Estimates from a network trained on simulations for known or invented materials.

Q: What does ML-r2SCAN with HSE06's shift give for (La2O3)0.52(ZrO2)0.374(Ta2O5)0.106 glass (remark: a learned potential made the glass; this method failed a lab check)?
A: The estimated Tauc gap is 5.11 eV.

Q: What does ML-r2SCAN with HSE06's shift give for amorphous Sn53Lu47 oxide (remark: a learned potential made the glass; this method failed a lab check)?
A: The estimated Tauc gap is 3.19 eV.

Q: What does ML-r2SCAN with HSE06's shift give for (Al2O3)0.493(BaO)0.507 glass (remark: a learned potential made the glass; this method failed a lab check)?
A: The estimated Tauc gap is 5.27 eV.

Task: estimate the ML-r2SCAN with HSE06's shift result for Sb43Te29Se28 glass (remark: a learned potential made the glass; this method failed a lab check).
Answer: estimated Tauc gap 0.85 eV

Task: estimate the ML-r2SCAN with HSE06's shift result for W67As17Se16 glass (remark: a learned potential made the glass; this method failed a lab check).
Answer: estimated Tauc gap 2.43 eV

Q: What does ML-r2SCAN with HSE06's shift give for Sc25Sb29Te46 glass (remark: a learned potential made the glass; this method failed a lab check)?
A: The estimated Tauc gap is 1.04 eV.

Task: estimate the ML-r2SCAN with HSE06's shift result for (GeO2)0.75(WO3)0.13(TiO2)0.09(HfO2)0.03 glass (remark: a learned potential made the glass; this method failed a lab check).
Answer: estimated Tauc gap 4.66 eV

Task: estimate the ML-r2SCAN with HSE06's shift result for Si0.74Ti0.26O0.511N0.992 glass (remark: a learned potential made the glass; this method failed a lab check).
Answer: estimated Tauc gap 3.36 eV

Task: estimate the ML-r2SCAN with HSE06's shift result for Si0.69Y0.31O0.441N0.936 glass (remark: a learned potential made the glass; this method failed a lab check).
Answer: estimated Tauc gap 4.27 eV

Task: estimate the ML-r2SCAN with HSE06's shift result for (Ta2O5)0.37(TiO2)0.551(Nb2O5)0.08 glass (remark: a learned potential made the glass; this method failed a lab check).
Answer: estimated Tauc gap 4.25 eV

Task: estimate the ML-r2SCAN with HSE06's shift result for (HfO2)0.477(SnO2)0.386(Na2O)0.114(Ga2O3)0.023 glass (remark: a learned potential made the glass; this method failed a lab check).
Answer: estimated Tauc gap 3.91 eV

Q: What does ML-r2SCAN with HSE06's shift give for Ag56Ti44 glass (remark: a learned potential made the glass; this method failed a lab check)?
A: The estimated Tauc gap is 2.40 eV.

Task: estimate the ML-r2SCAN with HSE06's shift result for TaO1.757N0.495 glass (remark: a learned potential made the glass; this method failed a lab check).
Answer: estimated Tauc gap 3.64 eV

Q: What does ML-r2SCAN with HSE06's shift give for (SiO2)0.854(Ta2O5)0.081(ZrO2)0.065 glass (remark: a learned potential made the glass; this method failed a lab check)?
A: The estimated Tauc gap is 5.61 eV.

Task: estimate the ML-r2SCAN with HSE06's shift result for amorphous Si69N27Mg4 oxide (remark: a learned potential made the glass; this method failed a lab check).
Answer: estimated Tauc gap 5.34 eV

Q: What does ML-r2SCAN with HSE06's shift give for P0.57Al0.23La0.2O1.331N0.492 glass (remark: a learned potential made the glass; this method failed a lab check)?
A: The estimated Tauc gap is 5.31 eV.

Task: estimate the ML-r2SCAN with HSE06's shift result for Ge4B12Te29S55 glass (remark: a learned potential made the glass; this method failed a lab check).
Answer: estimated Tauc gap 1.03 eV

Q: What does ML-r2SCAN with HSE06's shift give for amorphous Si46Ga37Sc17 oxide (remark: a learned potential made the glass; this method failed a lab check)?
A: The estimated Tauc gap is 5.31 eV.

Task: estimate the ML-r2SCAN with HSE06's shift result for Ge18Sb28Te54 glass (remark: a learned potential made the glass; this method failed a lab check).
Answer: estimated Tauc gap 0.55 eV

Q: What does ML-r2SCAN with HSE06's shift give for As7Se30S63 glass (remark: a learned potential made the glass; this method failed a lab check)?
A: The estimated Tauc gap is 1.99 eV.

Task: estimate the ML-r2SCAN with HSE06's shift result for Ta27Si12Se61 glass (remark: a learned potential made the glass; this method failed a lab check).
Answer: estimated Tauc gap 1.96 eV

Task: estimate the ML-r2SCAN with HSE06's shift result for amorphous Hf85Si9Y6 oxynitride with 34% N (remark: a learned potential made the glass; this method failed a lab check).
Answer: estimated Tauc gap 3.66 eV

Task: estimate the ML-r2SCAN with HSE06's shift result for amorphous Ga18In27Te55 (remark: a learned potential made the glass; this method failed a lab check).
Answer: estimated Tauc gap 0.86 eV

Task: estimate the ML-r2SCAN with HSE06's shift result for amorphous Hf50Si33Al17 oxynitride with 22% N (remark: a learned potential made the glass; this method failed a lab check).
Answer: estimated Tauc gap 4.40 eV

Q: What does ML-r2SCAN with HSE06's shift give for (Ta2O5)0.493(SiO2)0.507 glass (remark: a learned potential made the glass; this method failed a lab check)?
A: The estimated Tauc gap is 4.92 eV.

Q: What does ML-r2SCAN with HSE06's shift give for Si58S42 glass (remark: a learned potential made the glass; this method failed a lab check)?
A: The estimated Tauc gap is 1.95 eV.

Q: What does ML-r2SCAN with HSE06's shift give for (CaO)0.919(B2O3)0.054(Y2O3)0.027 glass (remark: a learned potential made the glass; this method failed a lab check)?
A: The estimated Tauc gap is 4.60 eV.

Task: estimate the ML-r2SCAN with HSE06's shift result for (P2O5)0.739(SiO2)0.261 glass (remark: a learned potential made the glass; this method failed a lab check).
Answer: estimated Tauc gap 7.34 eV

Task: estimate the ML-r2SCAN with HSE06's shift result for amorphous Si58B18Ta15P9 oxide (remark: a learned potential made the glass; this method failed a lab check).
Answer: estimated Tauc gap 5.52 eV

Task: estimate the ML-r2SCAN with HSE06's shift result for Si17As24Se59 glass (remark: a learned potential made the glass; this method failed a lab check).
Answer: estimated Tauc gap 1.91 eV

Q: What does ML-r2SCAN with HSE06's shift give for Ti21Y4Se75 glass (remark: a learned potential made the glass; this method failed a lab check)?
A: The estimated Tauc gap is 1.53 eV.

Q: What does ML-r2SCAN with HSE06's shift give for amorphous Sb25Se69Te6 (remark: a learned potential made the glass; this method failed a lab check)?
A: The estimated Tauc gap is 1.08 eV.